About these data: all values are estimated by a machine-learned model of the named method and are neither calculated nor measured. Some random noise has been added.

In the ML-predicted DFT (r2SCAN) description of an interface between Cd and SiGe(110) containing Zn on the Si sublattice (remark: an idealized interface), the interface segregation energy (referenced to the dopant inside the semiconductor, negative if the best interface site attracts it) is about -1.0 eV.
Within the ML-predicted hybrid DFT (HSE06) approximation, the total vacancy-dopant binding energy for a monovacancy with two Sb and one P substituted in its first shell in Si (remark: all defects neutral) takes the value about 4.84 eV.
As for the vacancy–Cu complex (VAs–CuGa) in zinc blende GaAs, the binding energy (positive if they attract) (between neutral defects) with ML-predicted hybrid DFT (HSE06) comes out at about 1.3 eV.
With exchange and correlation described by ML-predicted DFT (r2SCAN), the relaxed separation work for the TiN(001)/Pd2Si(11-21) stack with 4.7 atoms/nm² of S between the layers (remark: not checked against measurements) is about 0.5 J/m^2.
Within the ML-predicted hybrid DFT (HSE06) approximation, the complex binding energy (energy released on pairing) for neutral defects for interstitial O next to interstitial Sc in ZnTe (F-43m) takes the value 3.44 eV.
As for C on the O site next to H on the O site in C-type Y2O3, the complex binding energy (neutral defects, positive if bound) with ML-predicted hybrid DFT (HSE06) comes out at 0.87 eV.
For a system consisting of the Mn_i–Cl_i complex in diamond-cubic germanium, the ML-predicted hybrid DFT (HSE06) pair binding energy (neutral pair from neutral constituents, energy released on pairing) is 0.43 eV.
Here the association energy (positive means attraction) for neutral pair from neutral constituents for Br on Ge's site next to In on Si's site in zinc-blende SiGe (F-43m, an ordered alloy) is given by ML-predicted hybrid DFT (HSE06) as about 2.16 eV.
If ML-predicted DFT (r2SCAN) is used for an interstitial N atom at the interface of ScGe (CrB type) on Ge(111) (remark: an idealized interface), the resulting segregation energy is -2.7 eV.
For the complex formed by a Pd atom occupying a Ge lattice site and a Li atom occupying a Ge lattice site in zinc-blende SiGe (F4̄3m, ordered alloy structure), the binding energy (positive if they attract) (between neutral defects) expected from ML-predicted hybrid DFT (HSE06) is about 1.1 eV.
In the ML-predicted r2SCAN+rVV10 description of rock salt-type TaN(110) coated with NiAl(110), with Mg at a coverage of 0.36 ML at the boundary (remark: this method has passed no lab check, and failed one on pairs that react), the separation energy per unit area (after relaxation, impurity kept on the side that minimizes the energy) is 2.46 J/m^2.
In this work, the sequential binding energy (energy with which the preformed neutral cluster holds one further neutral interstitial) for the defect in Ge made by adding a single Li interstitial to the vacancy-centred Se4V cluster at the ML-predicted hybrid DFT (HSE06) level is 1.18 eV.
Note on a single N2SnV defect in diamond cubic Si (Fd-3m) (remark: all defects neutral): overall binding energy with ML-predicted hybrid DFT (HSE06) is 6.01 eV.
Turning to the Ga(010)/NiSi2(110) interface after the addition of S at 1.12 monolayer coverage (remark: this method has passed no lab check, and failed one on pairs that react), the ML-predicted r2SCAN+rVV10 work of separation after relaxation amounts to 0.9 J/m^2.
In this work, the relaxed separation energy per unit area for an overlayer of Sb(0001) on Si-terminated CoSi(111) with S at a coverage of 1.11 ML at the buried interface (remark: not checked against measurements) at the ML-predicted DFT (r2SCAN) level is 0.17 J/m^2.
The ML-predicted hybrid DFT (HSE06) prediction for the complex binding energy (neutral pair from neutral constituents, positive if bound) of Cu on Ge's site next to Mn on Ge's site in zinc-blende SiGe (F-43m, an ordered alloy) is about 0.1 eV.
This section concerns Cr(110) in contact with Pd2Si(11-21) across an interface containing 7.5e14 C atoms per square centimetre (remark: this method has passed no lab check, and failed one on pairs that react), whose interfacial work of separation (both surfaces relaxed, impurity retained by the one that binds it more strongly) in ML-predicted r2SCAN+rVV10 is about 2.0 J/m^2.
Turning to a monovacancy with one Mg and one Sb substituted in its first shell in diamond-cubic Ge, the ML-predicted hybrid DFT (HSE06) total association energy (energy released when the vacancy and all dopants come together, all species neutral) amounts to 3.6 eV.
